# Learned estimates of DFT results for materials that may not exist (not first-principles results)

According to an ML model of the study of a defect (r2SCAN, against HSE06's band edges), interstitial Na in La3SnO6 in R-3 (remark: further charges may be stable) has a mid-gap defect formation energy in the most favourable chemical-potential limit of 1.1 eV.
At the ML-r2SCAN with HSE06 band edges level, a substitutional nitrogen impurity at the oxygen site in triclinic NaPTeO5 in P-1 (defect formation energy minimized over growth conditions) (remark: further charges may be stable) shows an energy of defect formation with the Fermi level at the gap centre of 2.6 eV.
At the ML-r2SCAN with HSE06 band edges level, a strontium antisite on the hafnium site in rhombohedral Sr7Hf(BS3)6 in R-3 (defect formation energy minimized over growth conditions) (remark: further charges may be stable) shows an energy of defect formation with the Fermi level at the gap centre of 0.9 eV.
According to ML-r2SCAN+rVV10 with HSE06 band edges, a gallium antisite on the silver site in orthorhombic Ag2Ga2Te3Se in Fdd2 (defect formation energy minimized over growth conditions) (remark: further charges may be stable) has an energy of defect formation with the Fermi level at the gap centre of 1.2 eV.
At the ML-r2SCAN+rVV10 with HSE06 band edges level, a substitutional nitrogen impurity at the phosphorus site in monoclinic BaP3 in C2/m (defect formation energy minimized over growth conditions) (remark: further charges may be stable) shows an energy of defect formation with the Fermi level at the gap centre of 1.4 eV.
At the ML-r2SCAN+rVV10 with HSE06 band edges level, a tellurium antisite on the calcium site in orthorhombic Ca2O2(TeO3) in Aem2 (defect formation energy minimized over growth conditions) (remark: further charges may be stable) shows an energy of defect formation with the Fermi level at the gap centre of 0.6 eV.
According to ML-r2SCAN with HSE06 band edges, a substitutional strontium impurity at the silver site in tetragonal AgScSe2 in I-42d (defect formation energy minimized over growth conditions) (remark: further charges may be stable) has an energy of defect formation with the Fermi level at the gap centre of 1.4 eV.
According to ML-r2SCAN with HSE06 band edges, a substitutional nitrogen impurity at the oxygen site in rhombohedral GdGaO3 in R-3c (defect formation energy minimized over growth conditions) (remark: further charges may be stable) has an energy of defect formation with the Fermi level at the gap centre of 2.1 eV.
According to ML-r2SCAN+rVV10 with HSE06 band edges, K on Ba's site in Ba2ScGaTe5 in Cmc21 (in the growth that favours it most) (remark: further charges may be stable) has an energy of defect formation with the Fermi level at the gap centre of 0.3 eV.
At the ML-r2SCAN+rVV10 with HSE06 band edges level, Tl on Pb's site in PbSe in Fm-3m (in the growth that favours it most) (remark: further charges may be stable) shows an energy of defect formation with the Fermi level at the gap centre of -0.2 eV.
At the ML-r2SCAN+rVV10 with HSE06 band edges level, a phosphorus-site vacancy in hexagonal Sr2Ag2AsP in P-6m2 (defect formation energy minimized over growth conditions) (remark: further charges may be stable) shows an energy of defect formation with the Fermi level at the gap centre of 1.9 eV.
According to an ML model of the study of a defect (r2SCAN, against HSE06's band edges), interstitial Li in Mg2Sn3O8 in P63mc (remark: further charges may be stable) has a mid-gap defect formation energy in the most favourable chemical-potential limit of -1.0 eV.
At the ML-r2SCAN with HSE06 band edges level, an aluminum antisite on the sulfur site in orthorhombic CdAl4As4S in Imm2 (defect formation energy minimized over growth conditions) (remark: further charges may be stable) shows an energy of defect formation with the Fermi level at the gap centre of 3.3 eV.
According to ML-r2SCAN with HSE06 band edges, an interstitial hydrogen atom in triclinic In4Sn3O12 in P1 (defect formation energy minimized over growth conditions) (remark: further charges may be stable) has an energy of defect formation with the Fermi level at the gap centre of -0.8 eV.
According to ML-r2SCAN with HSE06 band edges, C on P's site in BaAu2P4 in Fddd (in the growth that favours it most) (remark: further charges may be stable) has an energy of defect formation with the Fermi level at the gap centre of 2.1 eV.
According to ML-r2SCAN with HSE06 band edges, a lanthanum antisite on the tungsten site in monoclinic LaWN3 in C2/c (defect formation energy minimized over growth conditions) (remark: further charges may be stable) has an energy of defect formation with the Fermi level at the gap centre of 4.3 eV.
At the ML-r2SCAN with HSE06 band edges level, interstitial Zn in WAs2S2 in Pc (in the growth that favours it most) (remark: further charges may be stable) shows an energy of defect formation with the Fermi level at the gap centre of 2.7 eV.
At the ML-r2SCAN with HSE06 band edges level, interstitial gadolinium in monoclinic KLiGdF5 in P21/c (defect formation energy minimized over growth conditions) (remark: further charges may be stable) shows an energy of defect formation with the Fermi level at the gap centre of -1.0 eV.
According to ML-r2SCAN with HSE06 band edges, interstitial iridium in triclinic IrP3O9 in P-1 (defect formation energy minimized over growth conditions) (remark: further charges may be stable) has an energy of defect formation with the Fermi level at the gap centre of 5.1 eV.
According to ML-r2SCAN with HSE06 band edges, a magnesium-site vacancy in tetragonal MgBe2CAs4 in I-42m (defect formation energy minimized over growth conditions) (remark: further charges may be stable) has an energy of defect formation with the Fermi level at the gap centre of 1.6 eV.
According to ML-r2SCAN+rVV10 with HSE06 band edges, Ca vacancy in CaZn2Te3 in Cc (in the growth that favours it most) (remark: further charges may be stable) has an energy of defect formation with the Fermi level at the gap centre of 0.6 eV.
At the ML-r2SCAN with HSE06 band edges level, a substitutional silicon impurity at the tellurium site in cubic Cu2MnTe2 in F-43m (defect formation energy minimized over growth conditions) (remark: further charges may be stable) shows an energy of defect formation with the Fermi level at the gap centre of 1.6 eV.
According to ML-r2SCAN with HSE06 band edges, C on O's site in Mg3WO6 in R-3 (in the growth that favours it most) (remark: further charges may be stable) has an energy of defect formation with the Fermi level at the gap centre of 3.3 eV.
According to an ML model of the study of a defect (r2SCAN, against HSE06's band edges), Sn on Y's site in Y4CdMo3O16 in P21/c (remark: further charges may be stable) has a mid-gap defect formation energy in the most favourable chemical-potential limit of 0.5 eV.